Machine-learning estimates, not calculations

With estimated r2SCAN+rVV10, we obtain for P4/mmm FePt(001) on Fm-3m CeO2(111) (remark: this method failed a lab check: work of separation) an ideal work of separation (W_sep) of 2.54 J m-2.

Calculations on Y₃Ge₄(001)/NbAs(103) with estimated r2SCAN+rVV10 yield an ideal work of separation (W_sep) of 1.74 J m-2.

Calculations on P6/mmm SrPd5(0001) on P63/mmc Sc2O2S(0001) with estimated r2SCAN+rVV10 (remark: this method failed a lab check: work of separation) yield an ideal work of separation (W_sep) of 1.06 J m-2.

With estimated r2SCAN+rVV10, we obtain for SrHg(111)/HfC(100) an ideal work of separation (W_sep) of 1.43 J m-2.

With estimated r2SCAN+rVV10, we obtain for PtTe₂(0001)/Bi₄O₇(010) (remark: this method failed a lab check: work of separation) an ideal work of separation (W_sep) of 0.28 J m-2.

Calculations on ζ-Fe2N-type W₂C(111) covered by W(110) with estimated r2SCAN+rVV10 (remark: this method has passed no lab check, and failed one on pairs that react) yield a separation work of 4.83 J m-2.

With estimated r2SCAN+rVV10, we obtain for bismite-type Bi₂O₃(−101) covered by Pt(001) (remark: this method failed a lab check: a work of adhesion's change between two substrates) a separation work of 1.29 J m-2.

Calculations on NbP(001)/LaYO₃(100) with estimated r2SCAN+rVV10 (remark: this method failed a lab check: work of separation) yield an ideal work of separation (W_sep) of 2.44 J m-2.

With estimated r2SCAN+rVV10, we obtain for Pd₂₀Te₇(11-20)/Ir(100) an ideal work of separation (W_sep) of 3.71 J m-2.

Calculations on Pt₂Si₃(0001)/MnPS₃(001) with estimated r2SCAN+rVV10 (remark: this method failed a lab check: work of separation) yield an ideal work of separation (W_sep) of 0.67 J m-2.

With estimated r2SCAN+rVV10, we obtain for Ru(0001)/NbIr(110) an ideal work of separation (W_sep) of 5.52 J m-2.

With estimated r2SCAN+rVV10, we obtain for VNi₃(112)/AlN(10-10) (remark: this method failed a lab check: work of separation) an ideal work of separation (W_sep) of 3.17 J m-2.